# Values estimated by a neural network for materials that may not exist

We ran ML-r2SCAN+U on Ti₂TaNbO₈ [P3] and found that its predicted E_gap is 0.6 eV.
We ran ML-r²SCAN on TaTi₂Ir [Ama2] and found that its formation energy per atom is -0.6 eV/atom.
We ran ML-r²SCAN on amorphous Sb41Ge24Se35 (remark: a learned potential made the glass) and found that its static relative permittivity is 29.
When the In₀.₃₁₂₅Al₀.₁₈₇₅Ga₀.₅As₀.₆₂₅P₀.₃₇₅/AlGaAs (87.5% Al) interface grown on GaAs(001) is calculated with ML-HSE06 + spin-orbit coupling (remark: this method failed a lab check), the band offset VBM(In₀.₃₁₂₅Al₀.₁₈₇₅Ga₀.₅As₀.₆₂₅P₀.₃₇₅) − VBM(Al₀.₈₇₅Ga₀.₁₂₅As) is 0.3 eV.